{"formula": "germanium ditelluride", "sg": "P-42c", "xc": "ML-HSE06", "predicted band gap [eV]": 0.34}
{"formula": "Nb2SSiTe3", "sg": "P2_1/c", "xc": "ML-HSE06", "predicted band gap [eV]": 0.24}
{"formula": "SrMg4Zn2SnS9", "sg": "P-1", "xc": "ML-HSE06", "predicted band gap [eV]": 2.63}
{"formula": "Cr2Cs2O7", "sg": "C2/c", "xc": "ML-HSE06", "predicted band gap [eV]": 4.31}